## YCBr (2L)
ML-r²SCAN+rVV10 results
remark: this method failed a lab check
W<sub>sep</sub>: 0.226 J/m²

## InCCl (2L)
ML-r²SCAN+rVV10 results
remark: this method failed a lab check
W<sub>sep</sub>: 0.262 J/m²

## CdPSe<sub>3</sub> (2L)
ML-r²SCAN+rVV10 results
remark: this method failed a lab check
W<sub>sep</sub>: 0.249 J/m²

## CoFeSe<sub>4</sub> (2L)
ML-r²SCAN+rVV10 results
remark: this method failed a lab check
W<sub>sep</sub>: 0.576 J/m²

## O<sub>3</sub>IrTe<sub>8</sub> (2L)
ML-r²SCAN+rVV10 results
remark: this method failed a lab check
W<sub>sep</sub>: 0.445 J/m²

## Li<sub>2</sub>Pt(OH)<sub>6</sub> (2L)
ML-r²SCAN+rVV10 results
remark: this method failed a lab check
W<sub>sep</sub>: 0.720 J/m²

## bilayer Cu3S2O6Br2
ML-r²SCAN+rVV10 results
remark: this method failed a lab check
W<sub>sep</sub>: 0.246 J/m²

## MnC4N2H8O4 homobilayer
ML-r²SCAN+rVV10 results
remark: this method failed a lab check
W<sub>sep</sub>: 0.411 J/m²

## 2L black P
ML-r²SCAN+rVV10 results
remark: this method failed a lab check
W<sub>sep</sub>: 0.374 J/m²

## CrSe<sub>2</sub> (2L)
ML-r²SCAN+rVV10 results
remark: this method failed a lab check
W<sub>sep</sub>: 0.441 J/m²

## VTeS<sub>3</sub> (2L)
ML-r²SCAN+rVV10 results
remark: this method failed a lab check
W<sub>sep</sub>: 0.345 J/m²

## bilayer InBr
ML-r²SCAN+rVV10 results
remark: this method failed a lab check
W<sub>sep</sub>: 0.326 J/m²